A fitted model's guesses for possibly hypothetical materials

ML-r2SCAN+rVV10 run on bilayer PdPS (remark: this method failed a lab check) finished: work of separation = 0.440 J/m²
ML-r2SCAN+rVV10 run on bilayer AsI3 (remark: this method failed a lab check) finished: work of separation = 0.209 J/m²
ML-r2SCAN+rVV10 run on bilayer PdTeSe (remark: this method failed a lab check) finished: work of separation = 0.597 J/m²
ML-r2SCAN+rVV10 run on bilayer Se2AsS2 (remark: this method failed a lab check) finished: work of separation = 0.281 J/m²
ML-r2SCAN+rVV10 run on bilayer Ni2AsSe2 (remark: this method failed a lab check) finished: work of separation = 0.415 J/m²
ML-r2SCAN+rVV10 run on bilayer MnSb2Te4 (remark: this method failed a lab check) finished: work of separation = 0.314 J/m²
ML-r2SCAN+rVV10 run on bilayer MgGa2Se4 (remark: this method failed a lab check) finished: work of separation = 0.246 J/m²
ML-r2SCAN+rVV10 run on bilayer Lu2GeCl2 (space group 166) (remark: this method failed a lab check) finished: work of separation = 0.240 J/m²